Estimates from a network trained on simulations (not calculations):

We ran ML-HSE06+D3 on BrF7C (space group P21/c) and found that its estimated band gap is 5.72 eV.